Estimates for ideal, clean interfaces

We ran surrogate r2SCAN+rVV10 on Pnma GeSe(100) on Pnma BaCl2(001) and found that its work of separation is 0.31 J m-2.
When a film of B1 magnesium oxide (100) on wurtzite-stannite Cu2HgSiSe4(110) is calculated with surrogate r2SCAN+rVV10, the work of separation is 0.27 J m-2.
We ran surrogate r2SCAN+rVV10 on a film of orthorhombic Na2PtO2(001) on cubic strontium sulfide (100) and found that its work of separation is 0.4 J m-2.
We ran surrogate r2SCAN+rVV10 on a film of tetragonal pentaniobium trisilicide (100) on orthorhombic BaPd(010) and found that its work of separation is 1.72 J m-2.
We ran surrogate r2SCAN+rVV10 on a film of cubic iridium(111) on rhombohedral strontium nitride bromide (0001) (remark: this method failed a lab check: work of separation) and found that its work of separation is 0.42 J m-2.
When a film of oP10-CrB4(100) on cubic tantalum carbide (100) is calculated with surrogate r2SCAN+rVV10, the work of separation is 3.46 J m-2.
When a film of body-centered cubic molybdenum(100) on cubic ZrMo2(111) is calculated with surrogate r2SCAN+rVV10, the work of separation is 5.19 J m-2.
We ran surrogate r2SCAN+rVV10 on a film of orthorhombic palladium monosilicide (011) on rhombohedral thorium(IV) nitride (0001) (remark: this method failed a lab check: work of separation) and found that its work of separation is 2.05 J m-2.
We ran surrogate r2SCAN+rVV10 on a film of B2 NdCd(100) on rhombohedral perovskite praseodymium aluminate (01-12) (remark: this method failed a lab check: work of separation) and found that its work of separation is 1.89 J m-2.
When a film of cubic trimolybdenum silicide (110) on orthorhombic Ba2ZnBi2(010) is calculated with surrogate r2SCAN+rVV10 (remark: this method failed a lab check: work of separation), the work of separation is 1.61 J m-2.
We ran surrogate r2SCAN+rVV10 on I4/mmm Pt2Si(100) on P-6m2 TaN(10-10) and found that its work of separation is 1.49 J m-2.
When Fm-3m K2Se(110) on R-3 BiI3(01-12) is calculated with surrogate r2SCAN+rVV10, the work of separation is 0.62 J m-2.
We ran surrogate r2SCAN+rVV10 on a film of orthorhombic indium phosphate (011) on orthorhombic InGaN2(010) [wurtzite (10-10)] and found that its work of separation is 1.59 J m-2.
We ran surrogate r2SCAN+rVV10 on the Fe2P-type palladium silicide (0001)–platinum(001) interface (remark: this method has passed no lab check, and failed one on pairs that react) and found that its work of separation is 3.85 J m-2.
We ran surrogate r2SCAN+rVV10 on a film of cubic ZrRh3(100) on tetragonal ditungsten boride (001) and found that its work of separation is 6.5 J m-2.
When a film of C49 zirconium disilicide (010) on wurtzite-stannite Cu2MgSiS4(010) is calculated with surrogate r2SCAN+rVV10 (remark: this method failed a lab check: work of separation), the work of separation is 1.46 J m-2.
When a film of B2 PrHg(100) on orthorhombic lanthanum rhodate (001) is calculated with surrogate r2SCAN+rVV10 (remark: this method failed a lab check: work of separation), the work of separation is 4.03 J m-2.
We ran surrogate r2SCAN+rVV10 on a film of cubic strontium zirconate (110) on tetragonal manganese(II) fluoride (110) and found that its work of separation is 1.36 J m-2.
We ran surrogate r2SCAN+rVV10 on P63/mmc Zr3Al3C5(0001) on Fm-3m DyH2(111) and found that its work of separation is 1.76 J m-2.
When a film of orthorhombic TlAgTe(100) on trigonal SrMg2Sb2(0001) is calculated with surrogate r2SCAN+rVV10, the work of separation is 0.72 J m-2.
We ran surrogate r2SCAN+rVV10 on a film of cubic strontium chloride (110) on tetragonal lanthanum oxychloride (001) and found that its work of separation is 0.29 J m-2.
When I4/m Ti5Te4(100) on Fddd TiGe2(111) is calculated with surrogate r2SCAN+rVV10, the work of separation is 1.06 J m-2.
When Cr(110) on B-ended YB2(0001) (aluminium diboride structure) is calculated with surrogate r2SCAN+rVV10 (remark: this method has passed no lab check, and failed one on pairs that react), the work of separation is 6.17 J m-2.
We ran surrogate r2SCAN+rVV10 on Fm-3m YH2(111) on R-3m RbLaSe2(10-14) (remark: this method failed a lab check: work of separation) and found that its work of separation is 0.59 J m-2.